A fitted model's guesses for materials that may not exist (not calculations)

| Compound | Method | Remark | Schottky barrier to the conduction band [eV] |
|---|---|---|---|
| TiS$_{2}$/monolayer WSSe (S side down) junction | ML-r2SCAN+rVV10 with HSE06 band edges | this method failed a lab check | 1.69 |
| W(100)/monolayer GaTe junction | ML-r2SCAN+rVV10 with HSE06 band edges | this method failed a lab check | 1.20 |
| Mg(0001)/monolayer PdSe$_{2}$ junction | ML-r2SCAN+rVV10 with HSE06 band edges | this method failed a lab check | 0.91 |
| Al(100)/monolayer PtS$_{2}$ junction | ML-r2SCAN+rVV10 with HSE06 band edges | this method failed a lab check | 1.09 |
| Ru(10-10)/monolayer GeS junction | ML-r2SCAN+rVV10 with HSE06 band edges | this method failed a lab check | 0.69 |
| PdBi$_{2}$/monolayer Sb$_{2}$Te$_{3}$ junction | ML-r2SCAN+rVV10 with HSE06 band edges | this method failed a lab check | -0.26 |
| Pd(110)/monolayer α-In$_{2}$Se$_{3}$ (tetrahedral In down) junction | ML-r2SCAN+rVV10 with HSE06 band edges | this method failed a lab check | 0.51 |
| Al(110)/monolayer MoSSe (Se side down) junction | ML-r2SCAN+rVV10 with HSE06 band edges | this method failed a lab check | 0.59 |
| monolayer SnO on IrTe2 | ML-r2SCAN+rVV10 with HSE06 band edges | this method failed a lab check | 2.26 |
| monolayer BiOCl on ZrSiTe | ML-r2SCAN+rVV10 with HSE06 band edges | this method failed a lab check | 0.21 |
| ZrC(100)/monolayer BiOI junction | ML-r2SCAN+rVV10 with HSE06 band edges | this method failed a lab check | -0.48 |
| monolayer ZrSe2 on In(101) | ML-r2SCAN+rVV10 with HSE06 band edges | this method failed a lab check | 0.21 |
| HfN(100)/monolayer HfS$_{2}$ junction | ML-r2SCAN+rVV10 with HSE06 band edges | this method failed a lab check | 0.22 |
| monolayer SnSe2 on NbS2 | ML-r2SCAN+rVV10 with HSE06 band edges | this method failed a lab check | 0.98 |
| monolayer SnSe on Pt3Sn(111) | ML-r2SCAN+rVV10 with HSE06 band edges | this method failed a lab check | 0.91 |
| Bi(01-12)/monolayer ZrSe$_{2}$ junction | ML-r2SCAN+rVV10 with HSE06 band edges | this method failed a lab check | 0.24 |
| NbC(100)/monolayer antimonene junction | ML-r2SCAN+rVV10 with HSE06 band edges | this method failed a lab check | 0.43 |
| ZrSiTe/monolayer BiOI junction | ML-r2SCAN+rVV10 with HSE06 band edges | this method failed a lab check | 0.10 |
| monolayer SnS2 on Al(111) | ML-r2SCAN+rVV10 with HSE06 band edges | this method failed a lab check | 0.88 |
| Nb(110)/monolayer ZrSe$_{2}$ junction | ML-r2SCAN+rVV10 with HSE06 band edges | this method failed a lab check | 0.35 |
| Nb$_{2}$CS$_{2}$/monolayer WSSe (S side down) junction | ML-r2SCAN+rVV10 with HSE06 band edges | this method failed a lab check | 1.51 |
| Zn(10-10)/monolayer PtS$_{2}$ junction | ML-r2SCAN+rVV10 with HSE06 band edges | this method failed a lab check | 0.78 |
| IrTe$_{2}$/monolayer PtTe$_{2}$ junction | ML-r2SCAN+rVV10 with HSE06 band edges | this method failed a lab check | 0.74 |
| WSi$_{2}$(110)/monolayer Sb$_{2}$Te$_{3}$ junction | ML-r2SCAN+rVV10 with HSE06 band edges | this method failed a lab check | -0.22 |